Estimates for ideal, clean interfaces

Compound  Functional  Remark  Result
FeB-type ZrGe(001)/hexagonal Nb3Se4(10-10) interface  estimated r²SCAN+rVV10  -  ideal work of separation (W_sep) 1.48 J m⁻²
antiperovskite Ti3AlN(100)/cubic TiC(100) interface  estimated r²SCAN+rVV10  -  ideal work of separation (W_sep) 2.83 J m⁻²
rhombohedral MoS2(0001)/hexagonal GaN(11-20) interface  estimated r²SCAN+rVV10  -  ideal work of separation (W_sep) 0.35 J m⁻²
fcc Al(111)/orthorhombic BaZnF4(110) interface  estimated r²SCAN+rVV10  this method failed a lab check: work of separation  ideal work of separation (W_sep) 0.78 J m⁻²
In(101)/TaN-terminated TaN(11−21) (ε-TaN structure)  estimated r²SCAN+rVV10  this method has passed no lab check, and failed one on pairs that react  separation work 1.84 J m⁻²
Fdd2 TiP2S6(100) on Cmc21 Ge2ON2(110)  estimated r²SCAN+rVV10  -  ideal work of separation (W_sep) 0.43 J m⁻²
cubic TiN(100)/orthorhombic Na2PtO2(011) interface  estimated r²SCAN+rVV10  this method failed a lab check: work of separation  ideal work of separation (W_sep) 0.77 J m⁻²
α-Ti3SiC2(0001)/rhombohedral B6As(0001) interface  estimated r²SCAN+rVV10  this method failed a lab check: work of separation  ideal work of separation (W_sep) 5.48 J m⁻²
marcasite-type CuSe2(101)/cubic AuZn(100) interface  estimated r²SCAN+rVV10  -  ideal work of separation (W_sep) 1.68 J m⁻²
tetragonal Bi2OS2(001)/tetragonal BaTe3(001) interface  estimated r²SCAN+rVV10  -  ideal work of separation (W_sep) 0.24 J m⁻²
P4/mbm Hf3Ge2(111) on P63/mmc Lu(10-11)  estimated r²SCAN+rVV10  -  ideal work of separation (W_sep) 3.21 J m⁻²
cubic FeCo(110)/rhombohedral Cs2O(0001) interface  estimated r²SCAN+rVV10  this method failed a lab check: work of separation  ideal work of separation (W_sep) 0.6 J m⁻²
Pm-3m SrMg(110) on Pm-3m Sc3InN(100)  estimated r²SCAN+rVV10  -  ideal work of separation (W_sep) 1.42 J m⁻²
Pnnm Pd2B(010) on Fm-3m Cu(110)  estimated r²SCAN+rVV10  -  ideal work of separation (W_sep) 2.71 J m⁻²
cubic InSb(110)/orthorhombic GeSe(100) interface  estimated r²SCAN+rVV10  -  ideal work of separation (W_sep) 0.29 J m⁻²
cubic Rb2Se(111)/cubic CaSe(100) interface  estimated r²SCAN+rVV10  -  ideal work of separation (W_sep) 0.22 J m⁻²
cubic YP(100)/orthorhombic BaPd(010) interface  estimated r²SCAN+rVV10  -  ideal work of separation (W_sep) 0.76 J m⁻²
tetragonal HfH2(112)/C15 YNi2(100) interface  estimated r²SCAN+rVV10  -  ideal work of separation (W_sep) 2.81 J m⁻²
B2 HoMg(110)/cubic RbF(100) interface  estimated r²SCAN+rVV10  this method failed a lab check: work of separation  ideal work of separation (W_sep) 0.48 J m⁻²
Pm-3m NdCd(110) on Fd-3m La2Hf2O7(110)  estimated r²SCAN+rVV10  this method failed a lab check: work of separation  ideal work of separation (W_sep) 1.11 J m⁻²
trigonal Ni2In3(01-11)/cubic ErSb(100) interface  estimated r²SCAN+rVV10  -  ideal work of separation (W_sep) 1.26 J m⁻²
monoclinic ZrTe3(10-1)/rhombohedral NiS(02-21) interface  estimated r²SCAN+rVV10  -  ideal work of separation (W_sep) 0.65 J m⁻²
Zr(0001)/SrHfO3(001) (orthorhombic perovskite type)  estimated r²SCAN+rVV10  this method failed a lab check: a work of adhesion's change between two substrates  separation work 2.15 J m⁻²
I4/mcm Ir3Si(101) on Pnma PbBr2(001)  estimated r²SCAN+rVV10  this method failed a lab check: work of separation  ideal work of separation (W_sep) 1 J m⁻²
hexagonal LaCu2(0001)/cubic PbS(111) interface  estimated r²SCAN+rVV10  this method failed a lab check: work of separation  ideal work of separation (W_sep) 2 J m⁻²
orthorhombic Pt3Ge2(001)/B27-TiB(101) interface  estimated r²SCAN+rVV10  -  ideal work of separation (W_sep) 4.18 J m⁻²
L12 NbIr3(100)/tetragonal HfSiS(001) interface  estimated r²SCAN+rVV10  -  ideal work of separation (W_sep) 2.47 J m⁻²
cubic RuAl(100)/orthorhombic Cu3Ge(001) interface  estimated r²SCAN+rVV10  -  ideal work of separation (W_sep) 4.02 J m⁻²
fcc Cu(100)/orthorhombic Bi2SiO5(110) interface  estimated r²SCAN+rVV10  this method failed a lab check: work of separation  ideal work of separation (W_sep) 1.06 J m⁻²
CsCl-type ThTe(110)/cubic Si(110) interface  estimated r²SCAN+rVV10  this method failed a lab check: work of separation  ideal work of separation (W_sep) 2.26 J m⁻²
L21 Co2FeAl(111)/AlB2-type YSi2(10-10) interface  estimated r²SCAN+rVV10  -  ideal work of separation (W_sep) 4.08 J m⁻²
C15 HfMo2(111)/orthorhombic Cu2GeTe3(121) interface  estimated r²SCAN+rVV10  -  ideal work of separation (W_sep) 3.73 J m⁻²